Task: estimate the ML-r2SCAN meta-GGA result for Ta5Ru14Al9 (I4/mmm).
Answer: formation energy from the elements -0.80 eV per atom

Q: What does ML-r2SCAN+rVV10 give for a-Si0.49Na0.29Zr0.22O1.258N0.205 (remark: a learned potential made the glass)?
A: The formation energy E_f is -2.73 eV per atom.

Task: estimate the ML-r2SCAN meta-GGA result for ScSbO4 (I41/amd).
Answer: lattice contribution to the thermal conductivity at 300 K (directional average, single isotope per element, r2SCAN + BTE) 4.3 W/(m·K)

Task: estimate the ML-r2SCAN meta-GGA result for Zr3Cu5 (P-1).
Answer: resistivity ρ at 300 K 66 μΩ cm

Q: What does ML-r2SCAN+rVV10 with HSE06 band edges give for a tetragonal TiAl(101) contact on cubic Bi4Si3O12(110) (remark: this method failed a lab check)?
A: The electron barrier height is 1.97 eV.

Q: What does ML-r2SCAN+U give for a neutral titanium-site vacancy in titanium(II) oxide (Pmmn) (Ti-rich limit)?
A: The E_f is 0.98 eV.

Q: What does ML-r2SCAN+rVV10 give for the (10-11) surface plane of Pa2SnPb5Se11 (R-3m)?
A: The specific surface energy is 0.39 J/m^2.

Task: estimate the ML-r2SCAN meta-GGA result for amorphous 91.9SiO2·8.1Ta2O5 (remark: a learned potential made the glass).
Answer: energy of formation -2.93 eV per atom

Q: What does ML-r2SCAN meta-GGA give for a neutral Fe vacancy in Fe13Sb3 (Pm-3m) (Fe-rich)?
A: The E_f is 0.51 eV.

Task: estimate the ML-HSE06 hybrid DFT result for amorphous Sb60Mg37Hf3 oxide (remark: a learned potential made the glass).
Answer: predicted energy gap including band tails 3.85 eV

Task: estimate the ML-r2SCAN meta-GGA result for the (100) surface plane of LaFeC2 (Amm2).
Answer: E_ads(H) from r2SCAN -0.70 eV

Q: What does ML-r2SCAN+rVV10 give for a film of cubic SrTiO3(100) on hexagonal BaAgSb(10-10) (remark: this method failed a lab check)?
A: The W_sep is 0.61 J/m^2.

Task: estimate the ML-r2SCAN+U result for CeMoO5 (Cm) (at 300 K).
Answer: phonon thermal conductivity of the isotopically pure crystal 1.93 W/(m·K)

Q: What does ML-r2SCAN+rVV10 with HSE06 band edges give for Mg(0001) on LaOBr(001) (matlockite structure)?
A: The electron barrier height is 1.23 eV.

Task: estimate the ML-r2SCAN with HSE06 band edges result for diamond(001) with a ScGe overlayer (remark: this method failed a lab check).
Answer: electron barrier height 4.04 eV

Q: What does ML-r2SCAN+rVV10 give for Cs3KRb2Ag3P3 (P21/m)?
A: The average electron effective mass is 0.43 mₑ.